Estimated by a model fitted to DFT

Calculations on a hexagonal YCu5(0001)/orthorhombic CuTe(001) stack with surrogate r2SCAN+rVV10 yield a work of separation (WoS) of 1.44 J m⁻². With surrogate r2SCAN+rVV10, we obtain for a tetragonal Zr3Te(110)/cubic YB6(110) stack a work of separation (WoS) of 4.66 J m⁻². Calculations on a body-centered cubic Ta(110)/cubic TaIr3(110) stack with surrogate r2SCAN+rVV10 yield a work of separation (WoS) of 6.01 J m⁻². With surrogate r2SCAN+rVV10, we obtain for a B2 PrCd(100)/cubic Sc3InN(100) stack a work of separation (WoS) of 1.94 J m⁻². Calculations on an orthorhombic Pd3B(001)/cubic LaPt2(110) stack with surrogate r2SCAN+rVV10 yield a work of separation (WoS) of 2.94 J m⁻². With surrogate r2SCAN+rVV10, we obtain for an orthorhombic CoGe2(110)/rhombohedral MoS2(0001) stack (remark: this method failed a lab check: work of separation) a work of separation (WoS) of 0.83 J m⁻². With surrogate r2SCAN+rVV10, we obtain for a body-centered cubic Nb(110)/orthorhombic Zr2Se(010) stack a work of separation (WoS) of 3.38 J m⁻². Calculations on a cubic RuAl(100)/cubic Ir(110) stack with surrogate r2SCAN+rVV10 yield a work of separation (WoS) of 5.31 J m⁻².